Machine-learning estimates, not calculations

1. Ru(10-11)/AgCuS(100) stack: estimated r2SCAN+rVV10 (remark: this method failed a lab check: work of separation) interfacial work of separation 2.99 J m-2
2. Pm-3m TbHg(111) on I-42d ZnCN2(100): estimated r2SCAN+rVV10 (remark: this method failed a lab check: work of separation) interfacial work of separation 2.06 J m-2
3. PrCd(111)/TiAl₃(001) stack: estimated r2SCAN+rVV10 interfacial work of separation 2.31 J m-2
4. LaTe(100)/Ba₂OTe(001) stack: estimated r2SCAN+rVV10 (remark: this method failed a lab check: work of separation) interfacial work of separation 0.38 J m-2